These calculated values have been blurred a little, so none is exact.

Density functional theory with approximate r²SCAN (VASP, unrelaxed) puts the change in electron Schottky barrier height for Sb for Si in plane 4 (site 1, with 4 Si as neighbours) at a contact of amorphous Ti0.50Si0.50 on Si, sample 14 at -0.42 eV.
The approximate r²SCAN functional places the interfacial segregation energy relative to bulk In0.5Ga0.5P for F as an interstitial at the interface of In0.5Ga0.5P on GaAs(001) (1.56×10¹⁴ per cm²) at about -0.22 eV.
In this work, the conduction band step from GaAs to In0.5Ga0.5P for the In0.5Ga0.5P-on-GaAs(001) heterointerface at the approximate r²SCAN level is 0.2 eV.
Turning to Fm-3m NaI(110) on R-3m Ba3V2O8(01-12), the approximate r²SCAN+rVV10 with HSE06 band edges valence band step from Ba3V2O8 to NaI amounts to 1.21 eV.
If approximate HSE is used for interstitial Cl at the Si0.75Ge0.25/Si(110) interface (1.19×10¹⁴ per cm²) (remark: the alloy is an ordered stand-in), the resulting partition energy ΔE_part (Si0.75Ge0.25 − Si) is about -0.13 eV.
